These calculated values have been blurred a little, so none is exact

crystal & system & method & remark & +4/+2 transition level relative to the CBM (downward) [eV] \\
\hline
crystalline InGaZnO4, with Ga and Zn ordered in rows & vacancy on the O sublattice and an empty O lattice site on neighbouring sites & approximate HSE06 & v_O–v_O(+4) may not be converged & 0.84 \\